Surrogate-model predictions

- alpha-quartz SiO2 (space group P3221), B_Si-Sr_Si complex: ML-predicted HSE06 complex binding energy, B_Si(0) + Sr_Si(+1) → B_Si–Sr_Si(+1) 2.35 eV
- β-Si3N4, Li_Si-Li_i complex: surrogate HSE06 E_B (neutral) 5.88 eV
- crystalline InGaZnO4, with Ga and Zn ordered in rows, W_In-W_In complex: estimated HSE06 binding energy for all-neutral constituents -0.06 eV
- 4H-SiC (space group P63mc), O atom occupying a C site next to a Sc atom occupying a Si site: ML-HSE06 binding energy for all-neutral constituents 3.86 eV
- diamond cubic Si (space group Fd-3m), S_Si-Mn_i complex: ML-HSE06 complex binding energy with E_F at the valence band's top -0.17 eV
- w-AlN, Lu on Al's site next to a vacancy of Al: ML-predicted HSE06 binding energy when E_F lies at the valence band's top 0.1 eV
- cubic diamond (C), beryllium on the carbon site paired with beryllium on the carbon site: ML-predicted HSE06 binding energy (positive if they attract) (Be_C(0) + Be_C(0) → Be_C–Be_C(0)) 4.23 eV
- monoclinic HfO2, V_O-Co_i complex: ML-HSE06 pair binding energy (v_O(-1) + Co_i(-1) → v_O–Co_i(-2)) 1.24 eV
- Ge-I, Si_Ge-Te_Ge complex: estimated HSE06 charge-neutral pair binding energy -0.08 eV
- ZB InP, Ti on the In sublattice next to O at a site normally held by P: ML-predicted HSE06 binding energy (positive if they attract) (O_P(0) + Ti_In(0) → O_P–Ti_In(0)) 0.61 eV
- alpha-Al2O3 (space group R-3c), K_Al-N_O complex: estimated HSE06 energy gain upon K_Al(+1) + N_O(+3) → K_Al–N_O(+4) 3.63 eV
- A-type La2O3, chromium atom at an interstitial site next to interstitial iron: surrogate HSE06 E_B (neutral) 0.59 eV
- HfZrO4 (space group Pc), Fe_i-H_i complex, an ordered alloy: surrogate HSE06 complex binding energy, Fe_i(+3) + H_i(+1) → Fe_i–H_i(+4) -0.39 eV
- zircon-type ZrSiO4, Ta occupying one Zr site and a single P atom replacing Si side by side: ML-estimated HSE06 binding energy of the 0 complex 0.88 eV
- zinc-blende GaAs, nearest-neighbor pair of a Fe_i interstitial and a Se atom occupying an As site: ML-predicted HSE06 complex binding energy with E_F at the conduction band's bottom 0.05 eV
- zinc-blende GaSb (space group F-43m), Ca_Ga-Si_Sb pair: surrogate HSE06 pair binding energy (Ca_Ga(-1) + Si_Sb(-1) + h⁺ → Ca_Ga–Si_Sb(-1)) 0.08 eV